{"compound": "MgHf7", "space_group": "Fm-3m", "method": "ML-DFT-r2SCAN", "plasmonic quality factor −ε_1/ε_2 at 633 nm": 0.46}
{"compound": "Mo7 Sc1", "space_group": "#123", "method": "ML-DFT-r2SCAN", "plasmonic quality factor −ε_1/ε_2 at 633 nm": 0.13}
{"compound": "Ni5 Pt1 Zn3", "space_group": "#189", "method": "ML-DFT-r2SCAN", "plasmonic quality factor −ε_1/ε_2 at 633 nm": 0.47}
{"compound": "O3 Tb1", "space_group": "#63", "method": "ML-DFT-r2SCAN", "plasmonic quality factor −ε_1/ε_2 at 633 nm": 1.52}
{"compound": "HfTa4N4", "space_group": "I4/m", "method": "ML-DFT-r2SCAN", "plasmonic quality factor −ε_1/ε_2 at 633 nm": 0.08}
{"compound": "Ag1 Au2 Ga1 Sr1", "space_group": "#119", "method": "ML-DFT-r2SCAN", "plasmonic quality factor −ε_1/ε_2 at 633 nm": 1.13}
{"compound": "La8Co3Ag2", "space_group": "P2/m", "method": "ML-DFT-r2SCAN", "plasmonic quality factor −ε_1/ε_2 at 633 nm": 0.21}
{"compound": "Nb1 Ru5 Ta6", "space_group": "#71", "method": "ML-DFT-r2SCAN", "plasmonic quality factor −ε_1/ε_2 at 633 nm": 0.00}